Estimates only: a machine-learned model predicted what each named method would give, and no value below is a calculation or measurement. Some random noise has been added.

The entry for the Al_Ge–Cl_i complex in diamond-cubic Ge records the surrogate HSE06 complex binding energy (neutral pair from neutral constituents, positive means attraction) as 0.9 eV.
This section concerns one boron atom in place of a host Si atom where CaGe meets silicon (001) (remark: an idealized interface), whose segregation energy (negative when the best interface site is more stable than a site inside the semiconductor) in surrogate r²SCAN is -0.4 eV.
According to surrogate HSE06, the binding energy (positive if they attract) (between neutral defects) for a defect pair of arsenic at a substitutional site and the vanadium interstitial in diamond cubic Si (Fd3̄m, No. 227) equals 0.4 eV.
Surrogate r²SCAN | a film of indium (101) on scandium diboride (10-11) with an amount of chlorine equivalent to 1 ML at the interface (remark: not checked against measurements) | work of separation | 0.4 J m⁻²
We consider Au on Si's site next to C on Si's site in diamond cubic Si (Fd-3m), for which the surrogate HSE06 pair binding energy (neutral defects, positive = bound) is 0.4 eV.
With the surrogate r2SCAN+rVV10 functional, the separation energy per unit area (after relaxation, impurity kept on the side that minimizes the energy) for sodium (110) on B-ended molybdenum diboride (0001) with 1.4 manganese atoms per square nanometre where the two meet (remark: this method has passed no lab check, and failed one on pairs that react) works out to about 1.8 J m⁻².
For Hf on Si's site next to Sn on Si's site in zinc-blende SiGe (F-43m, an ordered alloy), the surrogate HSE06 E_b for neutral defects (positive means attraction) is 0.38 eV.
The predicted complex binding energy for neutral pair from neutral constituents (positive means attraction) for a Pd_i-Nb_i pair in zinc-blende Si0.5Ge0.5 (ordered alloy structure), using surrogate HSE06, is 0.7 eV.
Surrogate r²SCAN puts the relaxed work of separation (impurity left on the energetically preferred surface) for antimony (0001) on S-ended Ti2SC (0001) with magnesium at an areal density of 7.5 nm^-2 between them (remark: not checked against measurements) at about 1.1 J m⁻².
Evaluating the relaxed separation work (lower of the values for leaving the impurity on the film or on the substrate) for niobium monoboride (111) coated with niobium (110), with 12.1 atoms/nm² of chromium at the boundary (remark: not checked against measurements) with surrogate r²SCAN gives 4.21 J m⁻².
The surrogate HSE06 functional places the pairing energy (energy released on pairing) for neutral pair from neutral constituents for Al on Si's site next to Br on Ge's site in zinc-blende SiGe (F-43m, an ordered alloy) at 1.90 eV.
For an extra ruthenium atom between lattice sites placed at the WNi4-on-silicon (111) interface (remark: an idealized interface), we find the surrogate r²SCAN best-site segregation energy (interface minus semiconductor interior) to be about -2.1 eV.
The binding energy (positive if they attract) (between neutral defects) for a C substitutional on Si neighboring a Fe interstitial defect in zinc blende Si₀.₅Ge₀.₅ (F4̄3m, atomically ordered alloy), according to surrogate HSE06, is 0.3 eV.
Surrogate HSE06 full dissociation energy (cost of separating the cluster into a vacancy and individual dopants, all neutral) for the dopant-decorated vacancy S2SbV in diamond-cubic Ge: about 5.9 eV.
Here the complex binding energy (positive means attraction) for neutral defects for a defect pair of an In atom occupying a Sr lattice site and an interstitial Zr atom in tetragonal TiSrO$_3$ is given by surrogate HSE06 as 3.0 eV.
In the case of a layer of gold (001) on a substrate of cobalt monosilicide (110) with oxygen impurities at 9.8e14 cm⁻² sandwiched between them (remark: this method has passed no lab check, and failed one on pairs that react), the separation energy per unit area (after relaxation, impurity kept on the side that minimizes the energy) from surrogate r2SCAN+rVV10 is 0.7 J m⁻².
The short answer is that the surrogate r2SCAN+rVV10 work of separation for the interface between cadmium (0001) and B-ended aluminum diboride (0001) containing chlorine at a dose of 1.8e14 cm^-2 (remark: this method has passed no lab check, and failed one on pairs that react) is 1.1 J m⁻².
For the binding energy of the complex (energy cost of separating the pair) for neutral defects of a Ru-for-Zn substitution complexed with Nb in an interstitial position in cubic zinc monosulfide, surrogate HSE06 yields 3.4 eV.
